Surrogate-model predictions

crystal; case; functional; result
monoclinic HfO2; Al on the Hf site paired with Li on the Hf site; surrogate HSE06; binding energy when E_F lies at the conduction band's bottom -0.17 eV
3C-SiC; C-site Fe with an adjacent C vacancy in the 0 charge state; ML-predicted r2SCAN; kinetic barrier to long-range diffusion 5.33 eV